Rough figures, taken from calculations and perturbed at random

* corundum (Al2O3), O-site C next to Al-site Hf (C(O)–Hf(Al)): approximate HSE ε(0/+1) − Ev 2.63 eV
* monoclinic HfO2 (P2_1/c), Hf-site Mg next to an interstitial H atom (Mg(Hf)–H(i)): approximate HSE (remark: the host may rearrange around Mg_Hf–H_i(+1)) ε(-1/+1) − Ev 0.79 eV
* h-BN (P6_3/mmc), B-site Al next to a B-on-N antisite (Al(B)–B(N)): approximate HSE ε(-1/0) − Ev 3.71 eV
* 4H-SiC, Si-site Al next to Si-site vanadium: approximate HSE ε(-1/0) − Ev 1.44 eV